Estimated by a model fitted to DFT

[ML-estimated HSE06] monoclinic HfO2, single C atom replacing O with the Mo-on-Hf substitution as its nearest neighbour: energy gain upon C_O(+6) + Mo_Hf(+2) → C_O–Mo_Hf(+8) = -2.59 eV
[surrogate HSE06] hafnon, HfSiO4, single Zr atom replacing Si with S substituting for O as its nearest neighbour: binding energy (positive if they attract) (S_O(+4) + Zr_Si(+1) → S_O–Zr_Si(+5)) = 1.65 eV
[surrogate HSE06] 3C-SiC, 1NN complex of Re at a site normally held by Si with a vacant C site: complex binding energy, Re_Si(0) + v_C(0) + e⁻ → Re_Si–v_C(-1) = 3.17 eV
[ML-HSE06] α-quartz SiO2, K_Si-Li_Si pair: neutral binding energy = 5.08 eV
[ML-estimated HSE06] alpha-Al2O3, Sc_Al-Co_i pair: neutral complex dissociation energy = 0.7 eV
[ML-predicted HSE06] Si2N2O (space group Cmc21), Ga on Si's site next to Mg on Si's site: binding energy (positive if they attract) (between neutral defects) = 0.98 eV
[estimated HSE06] bixbyite In2O3, complex of a Cl atom occupying an O site and F on the O site: binding energy of the neutral pair = -0.27 eV
[surrogate HSE06] diamond-cubic Ge (space group Fd-3m), extra O atom between lattice sites in the first coordination shell of substitutional Br on the Ge site: binding energy (positive if they attract) (Br_Ge(+1) + O_i(0) → Br_Ge–O_i(+1)) = 0.49 eV
[estimated HSE06] diamond cubic Si, nearest-neighbor pair of a Ni interstitial and Br in place of one Si atom: charge-conserving binding energy for Br_Si(0) + Ni_i(0) → Br_Si–Ni_i(0) = 0.35 eV
[ML-estimated HSE06] wurtzite ZnO, Hf in place of one Zn atom paired with P substituting for O: charge-neutral pair binding energy = 2.28 eV
[ML-HSE06] 2H-MoS2 (space group P63/mmc), C_S substitution next to a La_Mo substitution: binding energy (positive if they attract) (C_S(0) + La_Mo(+1) → C_S–La_Mo(+1)) = 1.33 eV
[ML-predicted HSE06] zinc-blende GaP, complex of interstitial H and substitutional Ti on the Ga site at nearest-neighbour separation: E_B (neutral) = 1.22 eV
[estimated HSE06] rhombohedral LaAlO3, Na_Al substitution next to a S_O substitution: binding energy (Fermi level at mid-gap) = 0.34 eV
[ML-predicted HSE06] zinc-blende InP (space group F-43m), first-neighbour pair formed by a single As atom replacing In and a single As atom replacing P: complex binding energy, As_In(+2) + As_P(0) → As_In–As_P(+2) = 0.16 eV
[surrogate HSE06] wurtzite AlN, defect pair of Ga replacing Al and vanadium in an interstitial position: pairing energy ((Ga_Al-vanadium_i)^{3+} formed from Ga_Al^{0} + vanadium_i^{3+}, energy released on pairing) = 0.07 eV
[ML-estimated HSE06] InGaZnO4 (space group P2/m), nearest-neighbor pair of Sc at a Ga site and Sc replacing a Ga atom, an ordered alloy: defect-pair binding energy for Sc_Ga(0) + Sc_Ga(0) → Sc_Ga–Sc_Ga(0) = 0.05 eV